All values below are estimates from a machine-learned model of what the named method would give, not calculations or measurements. Some random noise has been added.

The entry for an interface holding O at an areal density of 4.4 nm^-2 between Bi(0001) and MnP-type NiSi(111) (remark: not checked against measurements) records the ML-r2SCAN work of separation as 0.31 J/m2.
Note on the Au(111)/RuO2(101) (rutile structure) stack with 7.2 atoms/nm² of B between the layers (remark: this method has passed no lab check, and failed one on pairs that react): relaxed separation work with ML-r2SCAN+rVV10 is 1.21 J/m².
According to ML-r2SCAN+rVV10, the relaxed work of separation (impurity left on the energetically preferred surface) for Rh(001) in contact with anti-rutile-type Ti2N(111) across an interface containing a sheet density of 4.7e14 O atoms per cm² (remark: this method has passed no lab check, and failed one on pairs that react) equals about 2.8 J/m2.
For the interface between Ni(001) and rutile-type RuO2(110) containing S at an areal density of 11.5 nm^-2 (remark: not checked against measurements), the relaxed work of adhesion at the ML-r2SCAN level of theory is about 0.4 J/m2.
The short answer is that the ML-r2SCAN+rVV10 relaxed work of adhesion for the Mo(110)/Pd-ended PdCoO2(0001) (delafossite structure) interface after the addition of B at a dose of 5.8e14 cm^-2 (remark: this method has passed no lab check, and failed one on pairs that react) is about 5.5 J/m².
This section concerns the Cr(110)/Ta2C(01-12) (anti-CdI2 structure) interface after the addition of N at 5.9 atoms per nm² (remark: not checked against measurements), whose relaxed work of adhesion in ML-r2SCAN is 3.9 J/m².
Within the ML-r2SCAN+rVV10 approximation, the impurity-modified work of separation for an overlayer of TiN(001) on rock salt-type TaN(001) with 3.9e14 atoms/cm² of S at the buried interface (remark: this method has passed no lab check, and failed one on pairs that react) takes the value about 1.02 J/m².
Modelling tugarinovite-type MoO2(100) coated with Ru(0001), with 1.1e15 F atoms per square centimetre at the boundary (remark: this method has passed no lab check, and failed one on pairs that react) with ML-r2SCAN+rVV10, one finds that the relaxed interfacial work of separation is about 1.31 J/m².
Going by ML-r2SCAN, the relaxed adhesion energy (work per area to split the interface, minimized over which surface keeps the impurity) for Zn(0001) on V-ended A15-type V3Si(111) with N at 6.6 atoms per nm² trapped beneath the film (remark: not checked against measurements) should be 1.4 J/m2.
The value we adopt for the ML-r2SCAN+rVV10 relaxed work of separation (cost per unit area of detaching the film, with the impurity on the more favourable face) of Ag(001) on molybdenum disilicide-type WSi2(001) with 1.2e15 Cl atoms per square centimetre trapped beneath the film (remark: this method has passed no lab check, and failed one on pairs that react) is 1.1 J/m².
Applied to Zn(0001) on MoSi2(110) (molybdenum disilicide structure) with 3/4 ML of Ti trapped beneath the film (remark: not checked against measurements), ML-r2SCAN gives the work of separation as 2.9 J/m².
System: the Ru(0001)/fluorite-type CaF2(111) junction incorporating 7.9e14 S atoms per square centimetre (remark: not checked against measurements); functional: ML-r2SCAN; work of separation: about 0.1 J/m².
Within the ML-r2SCAN approximation, the work of separation after relaxation for Pt(111) on rock salt-type LiCl(110) with Al at an areal density of 12.3 nm^-2 between them (remark: not checked against measurements) takes the value about 0.3 J/m2.
[ML-r2SCAN] The relaxed film-substrate work of separation for the Cu(111)/Ta-ended tungsten carbide-type TaN(0001) stack with Cl impurities at 1.2e15 cm⁻² between the layers (remark: not checked against measurements) is 0.4 J/m².
Question: For the Rh(111)/KBr(001) (rock salt structure) boundary decorated with a sheet density of 4.1e14 O atoms per cm² (remark: this method failed a lab check: a work of adhesion's change between two substrates), what is the relaxed separation energy per unit area in ML-r2SCAN+rVV10? Answer: 0.6 J/m2.
